Compound  Symmetry  Case  Method  Remark  Result
Ru host with K solute at T = 800 K  -  -  ML-r²SCAN  -  free energy of segregation to grain boundaries -1.70 eV
IrLa2Mg8  P4/mmm  -  ML-r²SCAN  without LO-TO splitting  highest zone-center phonon 276 cm⁻¹
C7GeMg16  Fm-3m  -  ML-r²SCAN  -  estimated band gap 0.21 eV
F6FeFr2Li  R-3m  -  ML-HSE06  -  estimated band gap 4.97 eV
amorphous Nb0.9Sc0.1O1.75N0.44/ML WSe2 insulator-semiconductor interface  -  -  ML-r2SCAN with hybrid band edges  a learned potential made the glass; this method failed a lab check  electron barrier -0.54 eV
BiInO3–LaxY1−xScO3 (x = 0.5) heterointerface, strained to SrTiO3 (001)  -  -  an ML model of a dielectric-dependent hybrid + spin-orbit coupling  this method failed a lab check  electron barrier from the first layer into the second 1.94 eV
N35Zr26  C2/m  (20-1) slab  ML-r²SCAN  -  work function 5.28 eV
Ce3GeO2  C2/m  -  ML-r²SCAN  -  formation energy -2.35 eV per atom
Pa2Pd2Sn  Cmmm  -  ML-r²SCAN  -  plasma frequency 3.21 eV
PtZrO4  Imma  temperature: 300  ML-r²SCAN  -  mean lattice thermal conductivity with one isotope of each element at 300 K by the Boltzmann equation in r2SCAN 20.2 W/(m K)
In0.375Ga0.625As0.125Sb0.875/In0.5Ga0.5Sb on InAs(001)  -  -  ML-HSE06 + spin-orbit coupling  this method failed a lab check  hole barrier from the first layer into the second -0.12 eV
ordered SrSnTe2.625Se0.375  P-4m2  -  ML-r²SCAN  -  phonon-limited resistivity at 300 K 92 μΩ cm
Cu(001) deposited on fluorite-type CaF2(111)  -  -  ML-r2SCAN+rVV10  this method failed a lab check  work of separation 0.45 J/m²
a-Ge–Se–S (32 at.% Ge, 16 at.% Se and 52 at.% S)  -  -  ML-r2SCAN+D3  a learned potential made the glass  formation energy -0.24 eV/atom
Mn8PtW  P-6m2  -  ML-r²SCAN  -  bulk modulus 106 GPa
amorphous Ga0.7Zr0.3O1.65/GaN insulator-semiconductor interface  -  -  ML-r2SCAN with hybrid band edges  a learned potential made the glass; this method failed a lab check  electron barrier 0.91 eV
CoIrPt6  I4/mmm  paired Co-on-Pt and Pt-on-Co antisites, charge: 0  ML-r²SCAN  -  energy to exchange two nearby atoms 0.20 eV
Ca5Au2 on BeTe(110)  -  -  ML-r²SCAN  -  interface energy -1.64 J/m²
YNiCuAl  R3m  -  ML-r²SCAN  -  bulk modulus 97 GPa
Al4InMgS9Tl  P-1  -  ML-r²SCAN  -  hole mass 2.83 m_e
ordered Cd0.75Mg0.25S  I-42m  (110) slab  ML-r²SCAN  -  ionization energy 6.48 eV
dizirconium carbide  Pnma  (301) slab  ML-r²SCAN  -  surface energy 2.03 J/m²
CaP2Sn  I-42d  -  ML-HSE06, on the structure from r2SCAN+rVV10  -  electronic permittivity in HSE06 7.68
cubic KCl(100)/tetragonal Ba2ZrO4(001) heterojunction  -  -  ML-r2SCAN+rVV10 with HSE06 band edges  -  valence offset (film less substrate) -1.96 eV
MnBe12Te3Se10  P21  Se migration by the interstitial mechanism, path: the easiest  ML-HSE06 on a learned potential's paths  -  migration barrier 0.46 eV
Br2PuTe2  C2/m  (111) slab  ML-r2SCAN+D4  -  surface energy 0.18 J/m²
yttrium monoiodide  P-6m2  -  ML-r2SCAN, quasi-harmonic to first order  -  mean linear thermal expansion at 300 K by r2SCAN 14.5 10⁻⁶/K
NiPd4Si3Sr2  P-4m2  -  ML-r²SCAN  -  estimated band gap 0.00 eV
CoIn4  Im-3m  indium diffusing interstitially, path: the easiest  ML-r2SCAN on a learned potential's paths  -  migration barrier 0.33 eV
a-Hf–Ge–Sb (19 at.% Hf, 7 at.% Ge and 74 at.% Sb)  -  -  ML-r2SCAN+rVV10  a learned potential made the glass  Young's modulus 46.1 GPa
Bi  R-3m  dilute Sn solute  ML-r2SCAN+rVV10  -  heat of solution from its element 0.24 eV
BeTe(001) with a Hf5Si3 overlayer  -  -  ML-r²SCAN  -  interface energy 0.83 J/m²